Values estimated by a neural network for known or invented materials (not calculations):

| formula | functional | interface energy [J m-2] |
|---|---|---|
| ErPt3 on GaSb(001) | ML-r²SCAN | 0.28 |